These calculated values have been blurred a little, so none is exact.

The predicted pairing energy (energy cost of separating the pair) for N_{C}^{×} + S_{C}^{•} ⇌ (N_{C}–S_{C})^{•} for N on C's site next to S on C's site in C (Fd-3m), using approximate HSE06, is 3.2 eV.
The short answer is that the approximate HSE06 ΔE_seg (AlAs bulk → interface) for Zn incorporated on Al or Ga sites at the AlAs/GaAs(001) heterojunction interface (incorporated dose: 1.56x10^14 at/cm2) is -0.2 eV.
[approximate r2SCAN] The charge-state transition level (+/2+) referenced to the VBM for a Sn–S defect pair (Sn_{Ga}–S_{N}) in wurtzite gallium mononitride (P63mc) is 2.51 eV.
Note that the approximate r2SCAN charge-state transition level (+/2+) referenced to the VBM for a vacancy–Zr defect pair (Vac_{O}–Zr_{In}) in bixbyite diindium trioxide is about 1.54 eV.
For P41212 SiO2(100) on C2/m BiSe2(100), the conduction band offset ΔEc (positive if lower in BiSe2) expected from approximate r²SCAN+rVV10 with HSE06 band edges is about 4.0 eV.
